# Output of a DFT surrogate for possibly hypothetical materials (not first-principles results)

We ran ML-r2SCAN+rVV10 on a Fm-3m NdS (100)/P6_3/mmc Sc2O2S (0001) stack (remark: this method failed a lab check) and found that its separation work is 0.72 J m-2.
We ran ML-DFT-r2SCAN on a neutral Bi vacancy in Ca2Bi2O5 [P21/c] (Bi-rich) and found that its formation energy E_f is 4.97 eV.
When monoclinic Cu3(AsO4)2·8H2O [C2/m, No. 12] is calculated with ML-DFT-HSE06, the ion-clamped dielectric constant is 2.69.
We ran ML-r2SCAN with hybrid band edges on WSe2 monolayer covered by La0.8Hg0.2O1.4 (remark: a learned potential made the glass; this method failed a lab check) and found that its barrier height for electrons going from WSe2 to La0.8Hg0.2O1.4 is 2.14 eV.
We ran ML-DFT-r2SCAN on tetragonal Ga2Sn3 [I4/mmm, No. 139] and found that its E_f is 0.22 eV atom⁻¹.
When a neutral vacant Ca site in tetragonal Ca3O7Ti2 [I4/mmm, No. 139] (Ca-rich regime) is calculated with ML-DFT-r2SCAN, the formation energy E_f is 8.44 eV.
When tetragonal tricesium hexafluoroscandate [P4/mnc, No. 128] is calculated with ML-DFT-HSE06, the predicted bandgap is 8.21 eV.
We ran ML-DFT-r2SCAN on orthorhombic As4MnP4Si19 [C222_1, No. 20] (calculated at 300 K) and found that its lattice thermal conductivity without isotope scattering is 18.9 W/(m·K).
We ran an ML model of the study of a defect (r2SCAN, against HSE06's band edges, with one trapped carrier's self-interaction removed) on a Ga-for-Ti substitution in tetragonal ordered Ba0.25Sr0.75TiO3 [I4mm, No. 107] (remark: further charges may be stable) and found that its mid-gap defect formation energy in the most favourable chemical-potential limit is -0.01 eV.
We ran ML-DFT-r2SCAN on monoclinic Ge10Sc14Si [Pm, No. 6] and found that its predicted bandgap is 0.00 eV.
We ran ML-DFT-r2SCAN on NaCaSb [P4/nmm] and found that its total (electronic + ionic) dielectric constant is 13.9.
We ran ML-DFT-HSE06 on orthorhombic Ge2Hf3P [Immm, No. 71] and found that its predicted bandgap is 0.00 eV.
We ran ML-r2SCAN with HSE06 band edges on V on Pt's site in Ca2PtO4 [Pbam] (remark: further charges may be stable) and found that its (0/-1) defect level above the top of the valence band is 2.29 eV.
We ran ML-DFT-r2SCAN on orthorhombic Mn3Pt5Re6Ta9 [Pmm2, No. 25] and found that its G is 120 GPa.
We ran ML-DFT-HSE06 on amorphous Si67Al19Y14 oxynitride with 14% N (remark: a learned potential made the glass) and found that its predicted E_g (with band tails) is 4.93 eV.
We ran ML-r2SCAN+rVV10 with HSE06 band edges on a Si-for-Al substitution in tetragonal AgAl3As2Te2 [P-4m2, No. 115] (in the growth limit that most favours this defect) (remark: further charges may be stable) and found that its energy of defect formation with the Fermi level at the gap centre is 0.98 eV.